triclinic ZnGe2O5 (space group P-1), Vac(Zn) migration, ion charge: 2, path: the easiest by ML-r²SCAN on a learned potential's paths -> migration barrier E_m 1.8 eV
rhombohedral ErGa3(BO3)4 (space group R32) by ML-HSE06 hybrid DFT -> optical permittivity ε_opt 3.2
interface of Ga0.125In0.875As with In0.4375Al0.5Ga0.0625As, pseudomorphic on InP(001) by ML-HSE06 + spin-orbit coupling (remark: this method failed a lab check) -> electron barrier from In0.875Ga0.125As into In0.4375Al0.5Ga0.0625As 0.7 eV
zinc metavanadate (001)/Mg3NF3(100) heterojunction by ML-r²SCAN+rVV10 with HSE06 band edges -> hole barrier from ZnV2O6 into Mg3NF3 -1.1 eV
rhombohedral gallium sesquisulfide (space group R-3c) by ML-r²SCAN+rVV10 -> B_0 102 GPa
amorphous zirconia with a LuLa metal gate by ML-r2SCAN meta-GGA (remark: a learned potential made the glass) -> unrelaxed W_ad 4.4 J m⁻²
cubic Ba2NbNi7Pd (space group Fm-3m) by ML-r2SCAN meta-GGA -> intrinsic resistivity at 300 K 52 μΩ-cm
amorphous Ge21Sb22Te57 by ML-r²SCAN with HSE06's shift (remark: a learned potential made the glass; this method failed a lab check) -> predicted Tauc band gap 0.6 eV
BiIn31Se32S16 (space group Cm) by ML-HSEsol -> E_f -0.6 eV atom⁻¹
orthorhombic Bi7Cu2Se2 (space group Imm2) by ML-r2SCAN meta-GGA -> ω_p 3.1 eV
orthorhombic Y3GaO6 (space group Cmc2_1), N substitutional on O (NO) by an ML model of the study of a defect (r²SCAN, against HSE06's band edges) (remark: further charges may be stable) -> defect formation energy at mid-gap under the most favorable growth conditions 2.0 eV
barium hexafluoronickelate(IV) (11-20)/silicon carbide (100) [F-43m] heterojunction, coincidence cell 2 by ML-r²SCAN+rVV10 with HSE06 band edges -> hole barrier from BaNiF6 into SiC -2.5 eV
tetragonal Ni5SnSe2 (space group I4/mmm) by ML-r²SCAN+rVV10 -> B_0 56 GPa
a-Ge-Se-B (34 at.% Se and 30 at.% B, balance Ge) by ML-r²SCAN+rVV10 (remark: a learned potential made the glass) -> material density 4.4 g/cm^3
triclinic RbPdVS4 (space group P-1), neutral vanadium vacancy defect (Va(V)), V-rich by ML-r²SCAN+rVV10 -> energy of formation 5.4 eV
orthorhombic Ag15CeSe16 (space group Fmm2) by ML-HSE06 hybrid DFT -> predicted bandgap 0.0 eV
Ce3HfO7 (space group Cmmm), (061) surface by ML-r2SCAN meta-GGA -> work function Φ 3.3 eV
cubic ZrCo4Ge2W (space group Fm-3m), Co_W–W_Co double antisite, charge: 0 by ML-r2SCAN meta-GGA -> formation energy of a close antisite pair 1.0 eV
monoclinic TaVWMo3 (space group P2_1/m) by ML-r2SCAN meta-GGA -> B_0 260 GPa
film of indium(101) on orthorhombic perovskite-type lanthanum scandate (010) by ML-r²SCAN+rVV10 with HSE06 band edges -> n-type Schottky barrier height 2.5 eV
monoclinic AgZn6AlTe2S6 (space group C2/m), (021) surface plane by ML-r2SCAN meta-GGA -> surface energy γ 0.4 J m⁻²
cubic YZn3 (space group Pm-3m) by ML-r2SCAN meta-GGA -> E_f -0.3 eV atom⁻¹
triclinic C15H9BrCrO3 (space group P-1), N substitutional on O (NO), in the growth that favours it most by ML-r²SCAN with HSE06 band edges (remark: further charges may be stable) -> defect formation energy with E_F halfway between the VBM and CBM 1.5 eV
tetragonal Y2TaMo3Pt24 (space group P4/mmm), neutral Y vacancy defect (VY), Y-rich by ML-r2SCAN meta-GGA -> energy of formation 4.5 eV